Predictions of a model fitted to DFT for real and hypothetical materials (not first-principles results):

[ML-DFT (r2SCAN)] Ni host with Sb solute at T = 650 K: ΔG_seg (bulk → GB) = -0.74 eV
[ML-r²SCAN+rVV10 with HSE06 band edges] hexagonal BaNiO3(10-10)/cubic RbBr(110) heterojunction: valence band offset (BaNiO3 relative to RbBr) = 0.17 eV
[ML-r²SCAN+rVV10] Pa1 Sb2 Sc1 [I4_1/amd, tetragonal]: plasma frequency ω_p = 2.85 eV
[ML-r²SCAN with HSE06's shift] amorphous S58Se6Sn36 (remark: a learned potential made the glass; this method failed a lab check): predicted E_g (Tauc) = 1.24 eV
[ML-hybrid DFT (HSE06)] Li2BaSbH [Cmcm]: predicted band gap = 1.43 eV
[ML-r²SCAN+rVV10 with HSE06 band edges] cubic ScRh3(111) deposited on tetragonal YPO4(100) (remark: this method failed a lab check): electron injection barrier = 3.23 eV
[ML-DFT (r2SCAN)] ScCo2GeSi [I4mm]: predicted band gap = 0.00 eV
[ML-RPBE] MgNi26Pd2In8Zn3N8 [Pm], (001) surface: DFT-RPBE OH adsorption energy = -0.20 eV
[ML-r²SCAN+U] K2Zn2Ti2O7 [P-31m]: bulk modulus B = 101 GPa
[ML-r²SCAN+rVV10] (10-17) In1 Pt1 Te1 surface [R-3m, rhombohedral]: workfunction = 4.61 eV
[ML-r²SCAN with HSE06 band edges] Rh2Ge/diamond(110) (remark: this method failed a lab check): electron injection barrier = 4.24 eV
[ML-DFT (r2SCAN)] La2 O9 Ti3 [P2/m, monoclinic]: ε_s = 93
[ML-HSE06 + spin-orbit coupling] interface of In0.875Al0.125As0.1875P0.8125 with InP, coherently strained to (001)-oriented InP (remark: this method failed a lab check): conduction band offset (InP relative to In0.875Al0.125As0.1875P0.8125) = -0.08 eV
[ML-r²SCAN+rVV10] CaIn2Bi2 [Cmcm]: predicted band gap = 0.00 eV
[ML-hybrid DFT (HSE06)] Cd1 Ge3 Li2 S8 [P2, monoclinic]: predicted band gap = 3.33 eV
[ML-r²SCANh] Cr1 F6 K1 Zn1 [P-31c, trigonal]: predicted band gap = 5.08 eV
[ML-DFT (r2SCAN)] ScGa9Fe18Sn3Ru [C222]: plasma frequency ω_p = 3.23 eV
[ML-DFT (r2SCAN)] (1-20) O7 Pd1 Y4 surface [P-1, triclinic]: specific surface energy = 1.09 J m⁻²
[ML-DFT (r2SCAN)] Sr2MnCrN4 [Pmmn]: predicted band gap = 0.31 eV
[ML-DFT (r2SCAN)] Ta3Ga2 [P4/mbm], (201) surface: workfunction = 4.59 eV
[ML-DFT (r2SCAN)] TiTl6Co [R-3m], (11-26) surface: workfunction = 3.74 eV
[ML-r²SCAN+rVV10 with HSE06 band edges] monoclinic TaSb2(001) deposited on cubic BAs(110) (remark: this method failed a lab check): electron injection barrier = 1.44 eV
[ML-DFT (r2SCAN)] Bi1 Li1 Mg3 O6 [R-3c, rhombohedral], at 300 K: lattice thermal conductivity κ_l in the absence of isotopic disorder = 2.83 W/(m·K)
[ML-r²SCAN+rVV10] (210) Mg4 Sr1 Te5 surface [P2_13, cubic]: specific surface energy = 0.51 J m⁻²